Crystal & Space group & System & Theory & Remark & Result \\
\hline
trigonal O2 S1 Th2 & P$\bar{3}$m1, No. 164 & (0001) surface & ML-DFT-r2SCAN & - & vacuum work function 2.8 eV \\
Ca3Sc2Se6 & I4/mmm & (001) surface & ML-DFT-r2SCAN & - & VBM depth below vacuum 5.2 eV \\
VRh$_{3}$/AlAs(001) & - & - & ML-DFT-r2SCAN & - & specific interface energy γ$_{i}$ 0.4 J/m2 \\
bcc tantalum metal & - & copper dissolved at low concentration & ML-DFT-r2SCAN & - & heat of solution ΔH$_{sol}$ from the pure element 0.7 eV \\
ScNiN2 & P4/nmm & (110) surface & ML-RPBE & - & E$_{ads}$(N) from RPBE 0.8 eV \\
crystalline NbZrC2 on amorphous HfO2 with 4.5 O/nm² between them & - & - & ML-DFT-r2SCAN & a learned potential made the glass; this method failed a lab check & eWF 3.6 eV \\
Co2Si on Si(111) & - & - & ML-r²SCAN with HSE06 band edges & this method failed a lab check & electron Schottky barrier 0.5 eV \\
C2/c Ba2ZnO3(001) on Cmcm MgTi2O5(110), fit 2 & - & - & ML-r²SCAN+rVV10 with HSE06 band edges & - & barrier height for holes going from the film to the substrate 0.7 eV \\